ML estimates (not first-principles results):

crystal	symmetry	method	Im(ε) at 633 nm
VCoSb8Ir	#6	ML-DFT-r2SCAN	27.7
Mg3AgIn	#221	ML-DFT-r2SCAN	20.0
CaSnTe4As4Pd14	#12	ML-DFT-r2SCAN	19.6
Ba2Pt4Ga3Ge	#115	ML-DFT-r2SCAN	15.3
CaMnC2	#194	ML-DFT-r2SCAN	8.5
BaAuGa3	#63	ML-DFT-r2SCAN	15.7
Mo3VSn2C2	#156	ML-DFT-r2SCAN	16.7
NbCu3Mo2	#123	ML-DFT-r2SCAN	26.0
Mg16Sc2InIr2	#127	ML-DFT-r2SCAN	20.0
Sc3Mg3AuAl2	P-62m	ML-DFT-r2SCAN	19.8
Sb4AsS3	#221	ML-DFT-r2SCAN	30.2
YHfFe6	#123	ML-DFT-r2SCAN	25.6
HfTiNiTe	#99	ML-DFT-r2SCAN	14.7
LaIn2Fe7Ni10	#127	ML-DFT-r2SCAN	23.7
SrCrN2	#194	ML-DFT-r2SCAN	8.9
Ba2RhPd	#51	ML-DFT-r2SCAN	14.3
Nb12Zn3Al	Pmmm	ML-DFT-r2SCAN	27.5
Y3Ag4Ru2	#38	ML-DFT-r2SCAN	21.5
Y4GaGeC2	#187	ML-DFT-r2SCAN	12.8
Y4TlAlO	#63	ML-DFT-r2SCAN	15.3
Zr5W5Cr2	#12	ML-DFT-r2SCAN	26.6
V2Pd	#69	ML-DFT-r2SCAN	30.3
CeYPTe	R3m	ML-r²SCAN+rVV10	5.3
Ba2Au3In4Ga	#115	ML-DFT-r2SCAN	16.9
La3ZnAu2	#71	ML-DFT-r2SCAN	17.2
CrMnIrZn	#216	ML-DFT-r2SCAN	23.6
ScNi2Co	#166	ML-DFT-r2SCAN	24.7
φ-Mn3Al10	-	ML-DFT-r2SCAN	30.2
La4Pd2Cu5	P2/m	ML-DFT-r2SCAN	12.7
ZrCoGa	Pnma	ML-DFT-r2SCAN	22.5
La2Zn6Au9	#12	ML-DFT-r2SCAN	17.1
GePd4Pt5	#123	ML-DFT-r2SCAN	20.2